Q: What does ML-r²SCAN+rVV10 give for the DySm3B4S12(010) surface (space group P-1, triclinic) (from the bulk band edges) (remark: 4f levels left out)?
A: The ionization energy is 6.5 eV.

Task: estimate the ML-r²SCAN+rVV10 result for the BiMnRb(110) surface (space group P4/nmm, tetragonal).
Answer: ionization energy 3.1 eV